Values estimated by a neural network for known or invented materials (not first-principles results):

K3FSe (Pca21) was studied in ML-r2SCAN+rVV10, where its predicted SOC-corrected minimum direct gap equals 2.58 eV.

Ca5Y2Zr3O14 (C2) was studied in ML-hybrid DFT (HSE06), where its predicted SOC-corrected minimum direct gap equals 5.73 eV.

Within ML-r2SCAN+rVV10, Rb2TiTeSe2 (Cmcm) is found to have a predicted SOC-corrected minimum direct gap of 0.85 eV.

Ti2As2O7 (P21/c) was studied in ML-hybrid DFT (HSE06), where its predicted SOC-corrected minimum direct gap equals 3.97 eV.

Y2Ag3ScS6 (C2/m) was studied in ML-hybrid DFT (HSE06), where its predicted SOC-corrected minimum direct gap equals 2.94 eV.

K4BaU3O12 (Im-3m) was studied in ML-DFT (r2SCAN), where its predicted SOC-corrected minimum direct gap equals 1.81 eV.

GeMo2O8 (P-3m1) was studied in ML-GW (G0W0 from r2SCAN), where its predicted SOC-corrected minimum direct gap equals 5.87 eV.

Within ML-hybrid DFT (HSE06), Na2BiHoSe4 (I-42d) (remark: 4f levels left out) is found to have a predicted SOC-corrected minimum direct gap of 1.48 eV.

K3CeAc3Se8 (R-3m) was studied in ML-r2SCAN+rVV10, where its predicted SOC-corrected minimum direct gap equals 1.08 eV.

K2Sn3Pb3Cl16 (C2/c) was studied in ML-r2SCAN+rVV10, where its predicted SOC-corrected minimum direct gap equals 2.87 eV.

Ag3AcY2Se6 (C2/m) was studied in ML-r2SCAN+rVV10, where its predicted SOC-corrected minimum direct gap equals 1.93 eV.

AgTi2(TaO4)3 (R-3c) was studied in ML-GW (G0W0 from r2SCAN), where its predicted SOC-corrected minimum direct gap equals 3.94 eV.

La3AgSiTe7 (P63) was studied in ML-r2SCAN+rVV10, where its predicted SOC-corrected minimum direct gap equals 1.18 eV.

K2CuCl4 (Pnma) was studied in ML-r2SCAN+rVV10, where its predicted SOC-corrected minimum direct gap equals 1.03 eV.

C3H20Cl2F2O5Pt (P-1) was studied in ML-hybrid DFT (HSE06), where its predicted SOC-corrected minimum direct gap equals 4.33 eV.

Cs2SnS3 (C2/m) was studied in ML-r2SCAN+rVV10, where its predicted SOC-corrected minimum direct gap equals 2.86 eV.

Within ML-r2SCAN+rVV10, Cs2CuSeCl5 (Cmc21) is found to have a predicted SOC-corrected minimum direct gap of 1.12 eV.

BaSr2Te3 (P-3m1) was studied in ML-r2SCAN+rVV10, where its predicted SOC-corrected minimum direct gap equals 2.38 eV.

CsSnAs (P63mc) was studied in ML-hybrid DFT (HSE06), where its predicted SOC-corrected minimum direct gap equals 0.68 eV.

Within ML-hybrid DFT (HSE06), Cs3EuTlInO6 (Iba2) is found to have a predicted SOC-corrected minimum direct gap of 2.35 eV.

Bi2AlS4Br (C2/m) was studied in ML-r2SCAN+rVV10, where its predicted SOC-corrected minimum direct gap equals 1.76 eV.

Within ML-hybrid DFT (HSE06), Gd2TiO5 (Pnma) is found to have a predicted SOC-corrected minimum direct gap of 5.15 eV.

K2Mo3Se4 (Pm-3m) was studied in ML-GW (G0W0 from r2SCAN), where its predicted SOC-corrected minimum direct gap equals 1.57 eV.

Within ML-hybrid DFT (HSE06), Ag2Mg2Mo3O12 (P213) is found to have a predicted SOC-corrected minimum direct gap of 4.43 eV.

Within ML-GW (G0W0 from r2SCAN), Ba2(Ge2O5)(GeO3) (P-1) is found to have a predicted SOC-corrected minimum direct gap of 6.28 eV.

Ti3Pt4Sb4 (I-42m) was studied in ML-hybrid DFT (HSE06), where its predicted SOC-corrected minimum direct gap equals 1.63 eV.

CsAgP3NO7 (C2/m) was studied in ML-DFT (r2SCAN), where its predicted SOC-corrected minimum direct gap equals 3.67 eV.

UTiPd2Sn2 (Pm) was studied in ML-hybrid DFT (HSE06), where its predicted SOC-corrected minimum direct gap equals 0.61 eV.

Within ML-r2SCAN+rVV10, Rb4CuAgAs2 (C2/m) is found to have a predicted SOC-corrected minimum direct gap of 1.38 eV.

Within ML-DFT (r2SCAN), LaCeLuPN5 (Fmmm) is found to have a predicted SOC-corrected minimum direct gap of 0.83 eV.

Ag3TaO4 (Cmc21) was studied in ML-GW (G0W0 from r2SCAN), where its predicted SOC-corrected minimum direct gap equals 2.36 eV.

Within ML-hybrid DFT (HSE06), Rb3ClO5 (Cmcm) is found to have a predicted SOC-corrected minimum direct gap of 4.83 eV.